A fitted model's guesses for materials that may not exist (not first-principles results)

We ran an ML model of a learned potential on amorphous Mg84Al16 oxide and found that its dens. is 2.9 g/cm^3.